compound  symmetry  method  remark  result
junction between β-(InₓGa₁₋ₓ)₂O₃ (x = 0.125) and β-Al₁.₂₅In₀.₅Ga₀.₂₅O₃ on β-Al₀.₇₅Ga₁.₂₅O₃(2̄01)  -  an ML model of a dielectric-dependent hybrid + SOC  this method failed a lab check  valence band offset ΔE_v (positive if lower in β-Al₁.₂₅In₀.₅Ga₀.₂₅O₃) 0.0 eV
Cd5Bi2  R-3m  ML-HSE06 hybrid DFT  -  estimated electronic band gap 0.0 eV